Approximate values: calculated results with some random noise added.

Based on approximate r2SCAN, the three-dimensional migration energy for Cl migration by the interstitial mechanism in CaF2 (Fm-3m, fluorite-type, charge +1) is estimated at 1.4 eV.
Approximate HSE06 predicts the energy barrier for migration within the (0 0 1) plane for Ta migration by the interstitial mechanism in GaN (P63mc, wurtzite, charge +3) (remark: In r2SCAN a form with the displaced host atom further from the guest, or the host further rearranged, lies up to 0.2 eV below the lowest compact form) to be 0.99 eV.
Approximate r2SCAN predicts the E_m along [0 0 1] for interstitial aluminum diffusion in β-N4Si3 (P6_3/m, charge state +1) to be 0.47 eV.
Our approximate r2SCAN estimate of the three-dimensional migration energy for interstitial oxygen diffusion in bcc Ta (Im-3m) is 0.79 eV.
In this work, the three-dimensional migration energy for vacancy-mediated carbon diffusion on the oxygen sublattice in MgO (charge state 0, unpaired electrons: 2) (remark: If the spin changes on the way, to 0 unpaired electrons, the barrier in r2SCAN could be as low as 3.45 eV; If the spin changes on the way, to 0 unpaired electrons, the barrier in HSE06 could be as low as 3.22 eV) at the approximate r2SCAN level is 3.96 eV.
Next is Br migration by the interstitial mechanism in TiO2 (I41/amd, anatase, charge +1), where approximate HSE06 puts the three-dimensional migration energy at about 1.2 eV.
For interstitial tantalum diffusion in orthorhombic F3Y (Pnma, charge state +2, unpaired electrons: 1), the E_m along [0 1 0] at the approximate r2SCAN level of theory is about 1.39 eV.
The approximate HSE06 E_m along [0 0 1] for interstitial iron diffusion in orthorhombic N2OSi2 (Cmc2_1, charge state +2, unpaired electrons: 4) is 0.5 eV.
For interstitial bromine diffusion in tetragonal OSn (P4/nmm, charge state -1) (remark: The lowest form's or the saddle's largest moves, in the smaller cell and then in HSE06, add up to over 0.8 Å, so HSE06's value is less sure), the energy barrier for migration within the (0 0 1) plane expected from approximate HSE06 is about 0.62 eV.
At the approximate HSE06 level, the energy barrier for migration within the (0 0 1) plane for interstitial gallium diffusion in hexagonal BN (P6_3/mmc, charge state +1) is 0.74 eV.
Approximate r2SCAN E_m along [0 1 0] for W migration by the interstitial mechanism in InGaZnO4 (P2/m, ordered crystalline, charge +6) (remark: In r2SCAN a form with the displaced host atom further from the guest, or the host further rearranged, lies up to 2.0 eV below the lowest compact form): 1.4 eV.
The approximate r2SCAN energy barrier for migration within the (0 0 1) plane for interstitial gallium diffusion in AlN (charge state +3) is 1.6 eV.
The table lists the approximate r2SCAN E_m along [0 0 1] for interstitial platinum diffusion in zircon-type HfO4Si (I4_1/amd, charge state 0) as 0.9 eV.
For vacancy-mediated nickel diffusion on the titanium sublattice in C54 Si2Ti (Fddd), the E_m along [1 1 0] expected from approximate r2SCAN is about 3.90 eV.
We consider Zr migration by the interstitial mechanism in ZnS (F-43m, zinc-blende, charge +2), for which the approximate r2SCAN three-dimensional migration energy is 1.06 eV.
